Estimates, from a fitted model

For each compound: ML-estimated elastic constant C11 [GPa]; ML-estimated melting temperature T_m [K]; ML-estimated enthalpy of formation [eV atom⁻¹]
Rb0.03Cs0.97Br 32.7 900 -2.11
LaTa2W6 316 2824 0.03
Mg3Al2Si6O18 255 1872 -3.24
CoNi0.25Ge 270 1195 -0.22
Cs2CaGdAgCl8 41.2 900 -2.28
Mo5GeB2 460 2367 -0.36
In4Ga3As7 100 1200 -0.33
AlNO3 142 781 -1.58
ErCr2Sn2Rh2 197 1565 -0.51
Sr3ZnNb2O9 238 1968 -3.04
LuNi2Ga2Ge 194 1361 -0.61
MnNiSn 142 1260 -0.22
Ta0.9Re0.1 (#229) 307 3070 -0.10
CdNiS2 110 1246 -0.56
ZrFe0.13Si1.87 267 1933 -0.73
Mo5SiIn2 326 1836 -0.09